Q: What does ML-r2SCAN+rVV10 give for GeSe4Sn (No. 12)?
A: The estimated energy band gap is 0.19 eV.